ML-DFT-r2SCAN gives SrPdSn2 (space group Cmcm) a Drude plasma frequency of 4.54 eV. ML-DFT-r2SCAN gives Ho6ErS8 (space group Fm-3m, no. 225) a modulus of rigidity of 56 GPa. ML-DFT-r2SCAN gives ZrV6Zn6 (space group Pmmm) a Drude plasma frequency of 2.08 eV. ML-DFT-r2SCAN predicts that RhAsSe (space group P41212, no. 92) has an average electron effective mass of 0.80 m_e. ML-r2SCAN+rVV10 gives a-AlN (atomic ratio Al:N = 79:21, density 2.510 g/cm³) (remark: a learned potential made the glass) an E-modulus of 141 GPa. ML-DFT-r2SCAN gives the ErZnTl (0001) surface (space group P63/mmc, no. 194) a workfunction of 2.72 eV. ML-DFT-HSE06 predicts that the MgGeAs2 (1 0 1) surface (space group P212121, no. 19) (from the bulk band edges) has an ionization energy of 4.94 eV. ML-r2SCAN+rVV10 predicts that a-TaSbSe (atomic ratio Ta:Sb:Se = 5:9:86) (remark: a learned potential made the glass) has a mass density (ρ) of 4.63 g/cm3.